# Neural-network predictions for known or invented materials (not calculations)

[ML-HSE06 with spin–orbit coupling] InGaAs (87.5% In)/GaAsSb (68.75% Sb) grown on InAs₀.₄₃₇₅P₀.₅₆₂₅(110) (remark: this method failed a lab check): barrier height for electrons going from the first layer to the second layer = 0.60 eV
[ML-HSE06 with spin–orbit coupling] InAsP (56.25% P)/AlGaAs (12.5% Al) grown on InP(001) (remark: this method failed a lab check): barrier height for electrons going from the first layer to the second layer = 0.20 eV
[ML-HSE06 with spin–orbit coupling] Ge/Al0.6875Ga0.3125As0.875P0.125 on Si(001) (remark: this method failed a lab check): barrier height for electrons going from the first layer to the second layer = -0.14 eV
[ML-HSE06 with spin–orbit coupling] Mg0.125Zn0.875O/In0.1875Al0.5Ga0.3125N on GaN(0001) (remark: this method failed a lab check): barrier height for electrons going from the first layer to the second layer = 0.21 eV
[ML-HSE06 with spin–orbit coupling] GaAsP (56.25% P)/In₀.₆₂₅Al₀.₂₅Ga₀.₁₂₅As grown on In₀.₁₂₅Al₀.₂₅Ga₀.₆₂₅As(110) (remark: this method failed a lab check): barrier height for electrons going from the first layer to the second layer = -0.23 eV
[ML-HSE06 with spin–orbit coupling] In₀.₅₆₂₅Al₀.₄₃₇₅As₀.₆₂₅P₀.₃₇₅/GaAsSb (31.25% Sb) grown on GaAs(001) (remark: this method failed a lab check): barrier height for electrons going from the first layer to the second layer = -0.11 eV
[ML-HSE06 with spin–orbit coupling] Hg0.3125Zn0.375Cd0.3125Se/In0.4375Ga0.5625As0.5625P0.4375 on ZnTe(001) (remark: this method failed a lab check): barrier height for electrons going from the first layer to the second layer = 0.26 eV
[ML-HSE06 with spin–orbit coupling] In0.875Ga0.125As/MgS0.625Se0.1875Te0.1875 on InAs0.25P0.75(001) (remark: this method failed a lab check): barrier height for electrons going from the first layer to the second layer = 1.35 eV
[ML-HSE06 with spin–orbit coupling] GaAsSb (75% Sb)/InAlAs (56.25% In) grown on GaAs₀.₇₅P₀.₂₅(001) (remark: this method failed a lab check): barrier height for electrons going from the first layer to the second layer = -0.12 eV
[ML-HSE06 with spin–orbit coupling] AlAsP (43.75% P)/AlGaAs (81.25% Al) grown on AlAs₀.₀₆₂₅P₀.₉₃₇₅(001) (remark: this method failed a lab check): barrier height for electrons going from the first layer to the second layer = 0.16 eV
[ML-HSE06 with spin–orbit coupling] InAsP (50% P)/Al₀.₁₈₇₅Ga₀.₈₁₂₅As₀.₅₆₂₅Sb₀.₄₃₇₅ grown on InP(001) (remark: this method failed a lab check): barrier height for electrons going from the first layer to the second layer = 0.51 eV
[ML-HSE06 with spin–orbit coupling] GaAsSb (31.25% Sb)/In₀.₀₆₂₅Al₀.₈₁₂₅Ga₀.₁₂₅As grown on In₀.₆₂₅Al₀.₃₇₅As(001) (remark: this method failed a lab check): barrier height for electrons going from the first layer to the second layer = 0.41 eV
[ML-HSE06 with spin–orbit coupling] In0.1875Al0.625Ga0.1875As/Al0.75Ga0.25As on ZnTe(001) (remark: this method failed a lab check): barrier height for electrons going from the first layer to the second layer = 0.01 eV
[ML-HSE06 with spin–orbit coupling] CdMgS (75% Cd)/In₀.₉₃₇₅Al₀.₀₆₂₅As₀.₇₅P₀.₂₅ grown on InP(001) (remark: this method failed a lab check): barrier height for electrons going from the first layer to the second layer = -0.29 eV
[ML-HSE06 with spin–orbit coupling] In0.9375Ga0.0625As/AlAs0.1875Sb0.8125 on GaSb(001) (remark: this method failed a lab check): barrier height for electrons going from the first layer to the second layer = 1.31 eV
[ML-HSE06 with spin–orbit coupling] Cd0.125Zn0.875O/Al0.3125Ga0.6875N on AlN(0001) (remark: this method failed a lab check): barrier height for electrons going from the first layer to the second layer = 1.13 eV
[ML-HSE06 with spin–orbit coupling] In0.8125Al0.1875P0.4375Sb0.5625/InAs on InAs(001) (remark: this method failed a lab check): barrier height for electrons going from the first layer to the second layer = -0.74 eV
[ML-HSE06 with spin–orbit coupling] Ge/Zn0.5Mg0.5S0.1875Se0.8125 on InP(001) (remark: this method failed a lab check): barrier height for electrons going from the first layer to the second layer = 0.56 eV
[ML-HSE06 with spin–orbit coupling] In0.5625Ga0.4375As/ZnS0.4375Te0.5625 on GaSb(110) (remark: this method failed a lab check): barrier height for electrons going from the first layer to the second layer = 0.91 eV
[ML-HSE06 with spin–orbit coupling] Al₀.₁₈₇₅Ga₀.₈₁₂₅P₀.₅₆₂₅Sb₀.₄₃₇₅/AlGaSb (75% Al) grown on InP₀.₇₅Sb₀.₂₅(001) (remark: this method failed a lab check): barrier height for electrons going from the first layer to the second layer = 0.59 eV
[ML-HSE06 with spin–orbit coupling] InAlAs (18.75% In)/Hg₀.₁₈₇₅Zn₀.₅₆₂₅Cd₀.₁₂₅Mg₀.₁₂₅Se grown on InP(001) (remark: this method failed a lab check): barrier height for electrons going from the first layer to the second layer = -0.68 eV
[ML-HSE06 with spin–orbit coupling] AlAsSb (50% Sb)/CdSe grown on GaAs(001) (remark: this method failed a lab check): barrier height for electrons going from the first layer to the second layer = -0.81 eV
[ML-HSE06 with spin–orbit coupling] InP/In0.25Al0.5625Ga0.1875P on GaAs(001) (remark: this method failed a lab check): barrier height for electrons going from the first layer to the second layer = 0.19 eV
[ML-HSE06 with spin–orbit coupling] GaAsP (18.75% P)/Hg₀.₁₂₅Zn₀.₆₈₇₅Cd₀.₁₈₇₅S grown on Si₀.₇₁₈₇₅Ge₀.₂₈₁₂₅(001) (remark: this method failed a lab check): barrier height for electrons going from the first layer to the second layer = -0.38 eV